Surrogate-model predictions

Pnma BaI2(001) on P212121 GeF2(101) / estimated r2SCAN+rVV10 / work of separation: 0.43 J/m²